Estimated by a model fitted to DFT

surrogate HSE06 gives substitutional Li on the Hf site directly beside Sc occupying one Hf site in monoclinic HfO2 a binding energy for all-neutral constituents of 0.9 eV.
ML-predicted r2SCAN gives interstitial P diffusion in SiC (P63mc) (4H, charge +1) a migration energy of 1.73 eV.